Machine-learning estimates for possibly hypothetical materials.

Compound, Symmetry, Functional, Result
Mg2In8Pd, C2/m, ML-r²SCAN, states at Fermi level with spin-orbit coupling 0.40 per eV per atom
(N2H6)(HAsS3F)2, C2/c, ML-r²SCAN+rVV10, elastic constant (C12) 13 GPa
tetragonal K8I3BrO2, I4/mmm, ML-r²SCAN with spin–orbit coupling, valence spin splitting 0.0 meV
tetragonal Y2MgS4Ge3, P-4m2, ML-r²SCAN, reflectance (450 nm) 34 %